Estimates for ideal, clean interfaces

formula	theory	remark	work of separation [J/m²]
P42/mnm ZnSb2O6(101) on P31c Ge3N4(10-10)	ML-r2SCAN+rVV10	-	1.27
thallium (0001)/Ta-terminated ε-Fe2N-type ditantalum nitride (10$\bar{1}$1)	ML-r2SCAN+rVV10	this method has passed no lab check, and failed one on pairs that react	2.4
cubic YPt$_{3}$ (110) deposited on hexagonal chromium aluminum carbide (10$\bar{1}$0)	ML-r2SCAN+rVV10	-	3.19
cubic hafnium carbide (100) deposited on tetragonal molybdenum disilicide (110)	ML-r2SCAN+rVV10	-	2.64
P63/mmc PtSn(10-10) on C2/m Ni3Sn4(20-1)	ML-r2SCAN+rVV10	-	1.72
hexagonal scandium diboride (0001) deposited on cubic HfW$_{2}$ (111)	ML-r2SCAN+rVV10	-	8.57
rock-salt thorium monoselenide (100) deposited on cubic scandium trialuminide (111)	ML-r2SCAN+rVV10	-	1.54
β-Mo$_{2}$N (001) deposited on tetragonal trinickel phosphide (100)	ML-r2SCAN+rVV10	-	3.8
CsCl-type TmTl (110) deposited on chalcopyrite CuBS$_{2}$ (101)	ML-r2SCAN+rVV10	this method failed a lab check: work of separation	1.97
Fm-3m KH(100) on Cmc21 BaZnF4(110)	ML-r2SCAN+rVV10	-	0.57
R-3 CaPtF6(01-12) on P4/nmm LaOF(100)	ML-r2SCAN+rVV10	-	0.69
fcc copper (100) deposited on hexagonal beryllium (0001)	ML-r2SCAN+rVV10	-	3.38